# Estimates from a network trained on simulations for possibly hypothetical materials (not calculations)

[ML-r2SCAN meta-GGA] Rh3Ti on amorphous HfO2 (remark: a learned potential made the glass): work of separation with slabs frozen at the interface geometry = 2.32 J/m2
[ML-r2SCAN meta-GGA] film of Cd3Pb on hafnium oxide (remark: a learned potential made the glass): work of separation with slabs frozen at the interface geometry = 0.44 J/m2
[ML-r2SCAN meta-GGA] film of crystalline Co3Zr on hafnium oxide (remark: a learned potential made the glass): work of separation with slabs frozen at the interface geometry = 3.25 J/m2
[ML-r2SCAN meta-GGA] film of Lu3Hf on zirconia (remark: a learned potential made the glass): work of separation with slabs frozen at the interface geometry = 4.86 J/m2
[ML-r2SCAN meta-GGA] film of yttrium on zirconia, interfacial oxygen 2 nm⁻² (remark: a learned potential made the glass): work of separation with slabs frozen at the interface geometry = 5.00 J/m2
[ML-r2SCAN meta-GGA] film of Ir3Be on alumina, interfacial oxygen 7 nm⁻² (remark: a learned potential made the glass): work of separation with slabs frozen at the interface geometry = 2.42 J/m2
[ML-r2SCAN meta-GGA] film of crystalline W3YN4 on zirconia (remark: a learned potential made the glass): work of separation with slabs frozen at the interface geometry = 2.28 J/m2
[ML-r2SCAN meta-GGA] film of Rh3Fe on hafnium oxide (remark: a learned potential made the glass): work of separation with slabs frozen at the interface geometry = 1.76 J/m2
[ML-r2SCAN meta-GGA] film of GaW on zirconia (remark: a learned potential made the glass): work of separation with slabs frozen at the interface geometry = 0.96 J/m2
[ML-r2SCAN meta-GGA] GaOs on amorphous Al2O3 with 2 O/nm² between them (remark: a learned potential made the glass): work of separation with slabs frozen at the interface geometry = 1.55 J/m2
[ML-r2SCAN meta-GGA] film of CoBa3 on hafnium oxide (remark: a learned potential made the glass): work of separation with slabs frozen at the interface geometry = 2.31 J/m2
[ML-r2SCAN meta-GGA] film of Ta3Ir on alumina (remark: a learned potential made the glass): work of separation with slabs frozen at the interface geometry = 2.98 J/m2
[ML-r2SCAN meta-GGA] film of crystalline W3YN4 on zirconia, interfacial oxygen 2 nm⁻² (remark: a learned potential made the glass): work of separation with slabs frozen at the interface geometry = 3.70 J/m2
[ML-r2SCAN meta-GGA] crystalline Hf3ScN4 on amorphous HfSiO4 (remark: a learned potential made the glass): work of separation with slabs frozen at the interface geometry = 1.28 J/m2
[ML-r2SCAN meta-GGA] Pt3Be on amorphous HfO2 with 4.5 O/nm² between them (remark: a learned potential made the glass): work of separation with slabs frozen at the interface geometry = 3.17 J/m2
[ML-r2SCAN meta-GGA] crystalline Mo3WC4 on amorphous ZrO2 with 2 O/nm² between them (remark: a learned potential made the glass): work of separation with slabs frozen at the interface geometry = 2.84 J/m2
[ML-r2SCAN meta-GGA] Ru3Zn on amorphous HfO2 (remark: a learned potential made the glass): work of separation with slabs frozen at the interface geometry = 1.64 J/m2
[ML-r2SCAN meta-GGA] film of crystalline Nb3VN4 on zirconia (remark: a learned potential made the glass): work of separation with slabs frozen at the interface geometry = 2.14 J/m2
[ML-r2SCAN meta-GGA] film of crystalline HfWN2 on alumina (remark: a learned potential made the glass): work of separation with slabs frozen at the interface geometry = 1.21 J/m2
[ML-r2SCAN meta-GGA] crystalline Ir3Zr on amorphous ZrO2 (remark: a learned potential made the glass): work of separation with slabs frozen at the interface geometry = 3.49 J/m2
[ML-r2SCAN meta-GGA] film of crystalline W3ZrC4 on silica (remark: a learned potential made the glass): work of separation with slabs frozen at the interface geometry = 0.90 J/m2
[ML-r2SCAN meta-GGA] film of crystalline HfTiC2 on zirconia (remark: a learned potential made the glass): work of separation with slabs frozen at the interface geometry = 2.05 J/m2
[ML-r2SCAN meta-GGA] film of largely disordered LuW on alumina, interfacial oxygen 2 nm⁻² (remark: a learned potential made the glass): work of separation with slabs frozen at the interface geometry = 4.13 J/m2
[ML-r2SCAN meta-GGA] In3Pt on amorphous ZrO2 (remark: a learned potential made the glass): work of separation with slabs frozen at the interface geometry = 0.53 J/m2
[ML-r2SCAN meta-GGA] crystalline IrV on amorphous ZrO2 (remark: a learned potential made the glass): work of separation with slabs frozen at the interface geometry = 3.71 J/m2
[ML-r2SCAN meta-GGA] film of CaMg on alumina (remark: a learned potential made the glass): work of separation with slabs frozen at the interface geometry = 2.43 J/m2
[ML-r2SCAN meta-GGA] film of IrPt on zirconia (remark: a learned potential made the glass): work of separation with slabs frozen at the interface geometry = 1.64 J/m2
[ML-r2SCAN meta-GGA] film of Ti3Ag on silica (remark: a learned potential made the glass): work of separation with slabs frozen at the interface geometry = 1.57 J/m2
[ML-r2SCAN meta-GGA] film of crystalline Ir3Zn on zirconia, interfacial oxygen 2 nm⁻² (remark: a learned potential made the glass): work of separation with slabs frozen at the interface geometry = 1.86 J/m2
[ML-r2SCAN meta-GGA] film of crystalline Ti3Hf on hafnium silicate (remark: a learned potential made the glass): work of separation with slabs frozen at the interface geometry = 3.50 J/m2
[ML-r2SCAN meta-GGA] film of TiY on hafnium silicate, interfacial oxygen 4.5 nm⁻² (remark: a learned potential made the glass): work of separation with slabs frozen at the interface geometry = 2.72 J/m2
[ML-r2SCAN meta-GGA] film of largely disordered AlHf on alumina (remark: a learned potential made the glass): work of separation with slabs frozen at the interface geometry = 2.97 J/m2